A fitted model's guesses

Task: estimate the ML-r2SCAN+rVV10 with HSE06 band edges result for the hexagonal CdSe(10-10)/orthorhombic CaTiO3(010) heterojunction.
Answer: ΔEv (CdSe relative to CaTiO3) 2.1 eV

Q: What does ML-r2SCAN+rVV10 give for CsAc7Te5Se6 [Immm, no. 71]?
A: The isotope-pure κph at T = 300 K, averaged over directions (BTE, r2SCAN) is 1.4 W m-1 K-1.

Q: What does ML-r2SCAN give for a dilute Si solute in Rh [Fm-3m]?
A: The heat of solution with respect to the pure elemental solute is -1.6 eV.

Q: What does ML-r2SCAN with HSE06 band edges give for AlP(001) with a TaAl3 overlayer (remark: this method failed a lab check)?
A: The electron injection barrier is 0.4 eV.